{"compound": "Li3ZrGaTc3Sn12", "space_group": "P4mm", "method": "ML-r2SCAN, quasi-harmonic to first order", "r2SCAN-calculated average linear thermal expansivity at T = 300 K [×10⁻⁶ K⁻¹]": 13.9}
{"compound": "Lu2O(GeN2)2", "space_group": "C2/c", "system": "O migration by the vacancy mechanism, charge: -2, path: the easiest", "method": "ML-r2SCAN on a learned potential's paths", "activation energy for migration [eV]": 1.76}
{"compound": "HoTi₂Ge₂", "space_group": "I4/mmm", "system": "Ge–Ti antisite pair, charge: 0", "method": "ML-r²SCAN", "E_f (close antisite pair) [eV]": 3.47}
{"compound": "amorphous Si73B20Zr7 oxide", "method": "ML-r2SCAN with HSE06's shift", "remark": "a learned potential made the glass; this method failed a lab check", "estimated optical gap E_opt from Tauc extrapolation [eV]": 6.42}
{"compound": "film of Pd (111) on PdCoO₂ (011̄1) (delafossite structure)", "method": "ML-r2SCAN+rVV10", "remark": "this method failed a lab check", "ideal work of separation [J m⁻²]": 2.24}
{"compound": "BaLa₂MnO₅", "space_group": "I4/mcm", "method": "ML-r2SCAN+U", "G [GPa]": 54}
{"compound": "(110)-oriented NbFe₂ surface", "space_group": "I4/mmm", "method": "ML-RPBE", "hydrogen adsorption energy calculated with the RPBE functional [eV]": -0.65}
{"compound": "(101̄4)-oriented SbB₃O₆ surface", "space_group": "R3", "system": "from the bulk band edges", "method": "ML-HSE06", "valence band maximum below the vacuum level [eV]": 8.10}
{"compound": "(121)-oriented RuIr₄ surface", "space_group": "I4/m", "method": "an ML model of the study of adsorption in HSE06+D4 (starting from r2SCAN's structures)", "N adsorption energy (HSE06+D4) [eV]": -0.52}
{"compound": "Mn₃B₇O₁₃I", "space_group": "Pm", "method": "ML-r2SCAN+U", "B0 [GPa]": 142}
{"compound": "a-Ge₀.₆Sc₀.₄O₁.₈/4H-SiC", "method": "ML-r2SCAN with hybrid band edges", "remark": "a learned potential made the glass; this method failed a lab check", "conduction band offset (CBO, Ge₀.₆Sc₀.₄O₁.₈ relative to 4H-SiC) [eV]": 0.35}
{"compound": "PuP₂S₆", "space_group": "P4₂/m", "method": "ML-r2SCAN+rVV10", "B0 [GPa]": 24.5}
{"compound": "LaSc₃Se₆", "space_group": "R3̄", "method": "ML-r2SCAN+rVV10", "lattice contribution to the thermal conductivity at 300 K (directional average, single isotope per element, r2SCAN + BTE) [W/(m·K)]": 1.73}
{"compound": "amorphous B86Si11H3 at 1.956 g/cm³", "method": "ML-r2SCAN+rVV10", "remark": "a learned potential made the glass", "Young modulus [GPa]": 181}
{"compound": "amorphous C52N23Si21B4 at 2.788 g/cm³", "method": "ML-r2SCAN+rVV10", "remark": "a learned potential made the glass", "Young modulus [GPa]": 281}
{"compound": "InIrO", "space_group": "P-1", "system": "neutral O vacancy, O-rich", "method": "ML-r²SCAN", "formation energy [eV]": 3.46}